Estimated by a model fitted to DFT

crystal; space group; case; functional; remark; result
anatase TiO2; I41/amd; complex of a N interstitial defect and a P-for-Ti substitution; surrogate HSE06; shallow levels aren't counted; (3+/2+) thermodynamic transition level above the valence band edge 2.1 eV
bixbyite Y2O3; -; complex of a Si-for-Y substitution and a Sc-for-Y substitution; ML-HSE06; shallow levels aren't counted; (+/-) thermodynamic transition level above the valence band edge 4.72 eV
wurtzite GaN; P63mc; Zr on Ga's site next to interstitial Be; estimated HSE06; shallow levels aren't counted; (3+/+) thermodynamic transition level above the valence band edge 2.81 eV
α-Al2O3; -; complex of a Re-for-Al substitution and a Ga-for-Al substitution; ML-HSE06; shallow levels aren't counted; (+/0) thermodynamic transition level above the valence band edge 4.66 eV
cubic C; Fd-3m; complex of a F interstitial defect and substitutional N; surrogate HSE06; shallow levels aren't counted; (0/-) thermodynamic transition level above the valence band edge 4.62 eV
rutile SnO2; P42/mnm; complex of a H interstitial defect and a Mg-for-Sn substitution; ML-predicted HSE06; shallow levels aren't counted; (0/-) thermodynamic transition level above the valence band edge 0.86 eV
fluorite CaF2; -; complex of a La-for-Ca substitution and an As-for-Ca substitution; ML-estimated HSE06; shallow levels aren't counted; (2-/3-) thermodynamic transition level above the valence band edge 9.11 eV
h-BN; -; complex of a Ni interstitial defect and a C-for-N substitution; ML-estimated HSE06; shallow levels aren't counted; (+/0) thermodynamic transition level above the valence band edge 1.98 eV
diamond-cubic Ge; Fd-3m; complex of a Li interstitial defect and substitutional Te; estimated HSE06; shallow levels aren't counted; (3+/+) thermodynamic transition level above the valence band edge 0.44 eV
alpha-BeO; -; complex of an In-for-Be substitution and a C-for-Be substitution; surrogate HSE06; shallow levels aren't counted; (+/-) thermodynamic transition level above the valence band edge 6.37 eV
monoclinic HfO2; -; complex of a K interstitial defect and a missing Hf atom; ML-estimated HSE06; shallow levels aren't counted; (-/3-) thermodynamic transition level above the valence band edge 1.91 eV
2H-MoS2; -; complex of a Si-for-Mo substitution and a Se-for-S substitution; ML-estimated HSE06; shallow levels aren't counted; (0/-) thermodynamic transition level above the valence band edge 0.32 eV
monoclinic HfZrO4; Pc; complex of an Y-for-Hf substitution and a N-for-O substitution, modeled as an ordered alloy; ML-HSE06; shallow levels aren't counted; (2+/+) thermodynamic transition level above the valence band edge 1.85 eV
hafnon (HfSiO4); -; complex of a Cl interstitial defect and a missing O atom; estimated HSE06; shallow levels aren't counted; (-/2-) thermodynamic transition level above the valence band edge 6.47 eV
4H-SiC; P63mc; complex of an O-for-C substitution and a Cl-for-C substitution; surrogate HSE06; shallow levels aren't counted; (+/0) thermodynamic transition level above the valence band edge 2.56 eV
orthorhombic Si2N2O; Cmc21; complex of a Ni-for-Si substitution and a B-for-Si substitution; surrogate HSE06; shallow levels aren't counted; (2-/3-) thermodynamic transition level above the valence band edge 3.85 eV
cubic CdTe; -; complex of the Te self-interstitial and a Be-for-Cd substitution; ML-predicted HSE06; shallow levels aren't counted; (2+/+) thermodynamic transition level above the valence band edge 0.15 eV
low quartz (SiO2); -; complex of a Li interstitial defect and a missing O atom; ML-HSE06; shallow levels aren't counted; (+/0) thermodynamic transition level above the valence band edge 5.91 eV
InGaZnO4; P2/m; Mg on Zn's site next to Y on In's site, an ordered alloy; ML-estimated HSE06; shallow levels aren't counted; (+/0) thermodynamic transition level above the valence band edge 0.03 eV
monoclinic ZrO2; P21/c; In on Zr's site next to Si on Zr's site; ML-estimated HSE06; shallow levels aren't counted; (2-/3-) thermodynamic transition level above the valence band edge 5.05 eV
bixbyite In2O3; -; complex of a Na-for-In substitution and a N-for-O substitution; ML-predicted HSE06; shallow levels aren't counted; (+/0) thermodynamic transition level above the valence band edge 2.3 eV
zincblende GaAs; -; complex of a N interstitial defect and a Na-for-Ga substitution; ML-HSE06; shallow levels aren't counted; (+/0) thermodynamic transition level above the valence band edge 0.02 eV
wurtzite AlN; P63mc; Mg on Al's site next to Re on Al's site; ML-predicted HSE06; shallow levels aren't counted; (0/-) thermodynamic transition level above the valence band edge 3.83 eV
hexagonal La2O3; P-3m1; complex of a W-for-La substitution and a Fe-for-La substitution; ML-estimated HSE06; shallow levels aren't counted; (5-/6-) thermodynamic transition level above the valence band edge 5.24 eV
rutile GeO2; -; complex of a missing Ge atom and a La-for-Ge substitution; ML-predicted HSE06; shallow levels aren't counted; (-/2-) thermodynamic transition level above the valence band edge 1.99 eV
cubic BAs; F-43m; O on As's site next to interstitial H; ML-estimated HSE06; shallow levels aren't counted; (+/0) thermodynamic transition level above the valence band edge 0.28 eV
zincblende InP; -; complex of a F-for-P substitution and an As-for-In substitution; ML-estimated HSE06; shallow levels aren't counted; (2+/+) thermodynamic transition level above the valence band edge 0.94 eV
beta-Si3N4; -; complex of a Lu-for-Si substitution and an Al-for-Si substitution; ML-HSE06; shallow levels aren't counted; (0/-) thermodynamic transition level above the valence band edge 0.86 eV
zinc-blende SiGe; F-43m; Na on Ge's site next to interstitial H, an ordered alloy; ML-estimated HSE06; shallow levels aren't counted; (0/-) thermodynamic transition level above the valence band edge 0.55 eV
tetragonal SrTiO3; -; complex of a Sc-for-Ti substitution and an As-for-Sr substitution; ML-estimated HSE06; shallow levels aren't counted; (2+/0) thermodynamic transition level above the valence band edge 1.46 eV
Si-I; -; complex of a Cr interstitial defect and a Cl interstitial defect; estimated HSE06; shallow levels aren't counted; (+/0) thermodynamic transition level above the valence band edge 0.99 eV
β-Ga2O3; C2/m; In on Ga's site next to Nb on Ga's site; estimated HSE06; shallow levels aren't counted; (2+/+) thermodynamic transition level above the valence band edge 2.79 eV